All results below come from a machine-learned surrogate that estimates what the named method would give; none is a calculation or measurement. Some random noise has been added.

The ML-predicted HSE06 hybrid DFT functional places the full dissociation energy (cost of separating the cluster into a vacancy and individual dopants, all neutral) for a vacancy decorated with two Mg and two Se on adjacent substitutional sites in diamond-cubic Ge at 6.70 eV.
The short answer is that the ML-predicted HSE06 hybrid DFT interstitial detachment energy (cost of moving the added interstitial far from the cluster, all species neutral) for the S interstitial bound to the dopant-decorated vacancy Te3V in Si-I is 1.8 eV.
Going by ML-predicted HSE06 hybrid DFT, the E_bind for neutral defects (energy cost of separating the pair) for silver on the germanium site adjacent to interstitial platinum in zinc-blende Si0.5Ge0.5 (atomically ordered alloy) should be 1.6 eV.
With ML-predicted HSE06 hybrid DFT, the pairing energy for neutral defects (energy cost of separating the pair) for a selenium atom occupying a silicon lattice site adjacent to a chromium atom occupying a germanium lattice site (Se_Si–Cr_Ge) in zincblende Si0.5Ge0.5 (alloy with ordered site occupancy) is 2.0 eV.
The entry for a complex of one vacancy and four In on adjoining lattice sites in diamond-cubic germanium (Fd3̄m) after capturing interstitial Ag records the ML-predicted HSE06 hybrid DFT trap binding energy (last interstitial only, all species neutral, positive if trapped) as 1.9 eV.
Within the ML-predicted HSE06 hybrid DFT approximation, the pair binding energy (> 0 is attractive) for neutral defects for interstitial Li paired with interstitial Al in diamond cubic elemental silicon takes the value 0.86 eV.
Next is a substitutional Mg dopant complexed with the Nb interstitial in germanium (Ge), where ML-predicted HSE06 hybrid DFT puts the binding energy (positive if they attract) (between neutral defects) at about 2.12 eV.
We consider a F interstitial defect adjacent to substitutional Ru in silicon, for which the ML-predicted HSE06 hybrid DFT binding energy (positive if they attract) (between neutral defects) is 0.9 eV.
